| Crystal | Symmetry | Method | Result |
|---|---|---|---|
| Y3AgSn7Se10S3 | P63 | ML-DFT (r2SCAN) | hole mass 1.03 m_e |
| MoCuCr2O8 | P3m1 | ML-r2SCAN+U | hole mass 3.8 m_e |
| Cd2As2O7 | C2/c | ML-DFT (r2SCAN) | hole mass 2.48 m_e |
| Sb2S3 | C2/m | ML-r2SCAN+U | hole mass 0.97 m_e |
| NaBrF6 | C2/m | ML-r2SCAN+rVV10 | hole mass 5.1 m_e |
| KHfAuS2F2 | P1 | ML-DFT (r2SCAN) | hole mass 0.87 m_e |
| GaTiAsO6 | P312 | ML-r2SCAN+rVV10, without spin-orbit coupling, averaged at 300 K, over all directions | mean hole mass 2.48 mₑ |
| C(AsH3)2(OH)Cl·H2O | P21/c | ML-r2SCAN+rVV10 | hole mass 4.2 m_e |
| Nd2SiO5 | P21/c | ML-DFT (r2SCAN) | hole mass 4.2 m_e |
| RbNaHfF6 | P21/c | ML-r2SCAN+rVV10 | hole mass 29.7 m_e |
| Be2Si2As3P | C2 | ML-r2SCAN+rVV10 | hole mass 0.37 m_e |
| Co3(BO3)(PO4) | Cm | ML-r2SCAN+U | hole mass 11.7 m_e |
| PbGaClO6 | P312 | ML-DFT (r2SCAN) | hole mass 0.77 m_e |
| SrNb4V2O16 | Cmce | ML-DFT (r2SCAN) | hole mass 4.1 m_e |
| K2BaO2 | P-1 | ML-DFT (r2SCAN) | hole mass 5.8 m_e |
| CsLi2BS3 | P-1 | ML-DFT (r2SCAN) | hole mass 2.44 m_e |
| Ca2ZnSb2 | P3m1 | ML-DFT (r2SCAN) | hole mass 0.278 m_e |
| Ba2TiCu3Mo2O13 | P-1 | ML-r2SCAN+rVV10, averaged at 300 K | mean hole mass 10.4 mₑ |
| Al4GeSb2Te | I-42m | ML-HSE06 with spin-orbit coupling where it matters, averaged at 300 K, over all directions | mean hole mass in HSE06 0.40 mₑ |
| CaGaSiF | P3m1 | ML-DFT (r2SCAN) | hole mass 0.41 m_e |
| FeCuAg4F16 | P21 | ML-DFT (r2SCAN) | hole mass 4.6 m_e |
| LiGaTi2O6 | Cm | ML-DFT (r2SCAN) | hole mass 3.5 m_e |
| Li2SrNpCl8 | P-421c | ML-r2SCAN+rVV10 | hole mass 17.3 m_e |
| Na2ZnSnO4 | I-4 | ML-r2SCAN+rVV10 | hole mass 3.13 m_e |